A fitted model's guesses (not simulated directly):

LaMn4Cu (P-6m2)
functional: ML-DFT (r2SCAN)
sunlight absorbed by an opaque piece: 43 %